These notes report only estimates from a machine-learned model of what the named methods would give, not calculations or measurements. Some random noise has been added.

The ML-estimated r2SCAN data give the relaxed separation work (lower of the values for leaving the impurity on the film or on the substrate) for Co(0001)/zircon-type ScPO4(100) with 2.6e14 atoms/cm² of Mn between film and substrate (remark: not checked against measurements) as 0.8 J/m².
The work of adhesion (energy per area to part the interface into relaxed surfaces, leaving the impurity where the energy is lower) that ML-estimated r2SCAN assigns to an interface holding 3/4 ML of Cr between Mo(110) and ScB2(10-11) (aluminium diboride structure) (remark: not checked against measurements) is 4.0 J/m².
For reference, the ML-estimated HSE06 pairing energy (isolated neutral defects minus neutral pair, positive if bound) for substitutional Cu on the Si site next to the Na_Ge substitutional defect in SiGe is 1.83 eV.
For the work of separation after relaxation of a layer of Pd(111) on a substrate of α-cristobalite-type SiO2(101) with 3.7e14 atoms/cm² of P sandwiched between them (remark: this method failed a lab check: a work of adhesion's change between two substrates), ML-estimated r2SCAN+rVV10 yields 0.33 J/m2.
The ML-estimated HSE06 data give the association energy (energy released on pairing, with all species neutral) for the Pd interstitial immediately neighbouring an interstitial W atom in silicon as 1.0 eV.
For one Se atom in place of a host Si atom at the plane of contact between TiOs and Si(111) (remark: an idealized interface), the segregation energy (best interface site versus semiconductor bulk, negative values favour pile-up) at the ML-estimated r2SCAN level of theory is -2.4 eV.
The ML-estimated r2SCAN number for the relaxed work of separation (cost per unit area of detaching the film, with the impurity on the more favourable face) of the Ir(111)/HfO2(110) (polar orthorhombic hafnia structure) interface after the addition of 12.3 atoms of Cl per square nanometre (remark: not checked against measurements) is 0.9 J/m2.
The table lists the ML-estimated HSE06 overall binding energy for a cluster of two Ge and two B substituted next to a vacancy in Si (remark: all defects neutral) as about 2.66 eV.
Turning to P substituting for Si at the interface that Si(001) forms with Rh3Se8 (remark: an idealized interface), the ML-estimated r2SCAN bulk-to-interface transfer energy (dopant energy at the best interface site minus that in the semiconductor) amounts to -0.7 eV.
The short answer is that the ML-estimated r2SCAN relaxed interfacial work of separation for the Zn(0001)/C-ended WC(0001) (tungsten carbide structure) junction incorporating C at 5.9 atoms per nm² (remark: not checked against measurements) is 1.1 J/m2.
For a system consisting of the nearest-neighbour configuration of an empty Se lattice site and an extra Nb atom on the monolayer in monolayer MoSe2, the ML-estimated HSE06 pair stabilization energy (energy saved by combining two neutral defects into a neutral complex) is 3.02 eV.
We report the ML-estimated HSE06 pair binding energy (neutral charge states, negative if unbound) for the 1NN complex of one B atom in an interstitial position with one Ta atom in place of a host Ga atom in GaP as 1.4 eV.
The ML-estimated HSE06 result for the neutral-state binding energy of a complex of an empty O lattice site and Sb occupying one O site at nearest-neighbour separation in Sc2O3 is 2.88 eV.
When a complex of substitutional Fe and one Ta atom in an interstitial position at nearest-neighbour separation in silicon is treated with ML-estimated HSE06, the binding energy (neutral pair relative to its separate neutral parts, positive if bound) is 2.4 eV.
With exchange and correlation described by ML-estimated HSE06, the defect binding energy (pair and separate parts all uncharged, positive means bound) for Ge substituting for Hf in the first coordination shell of interstitial C in Hf0.5Zr0.5O2 in hafnia's polar orthorhombic form, with Hf and Zr in alternate (001) planes is 2.6 eV.
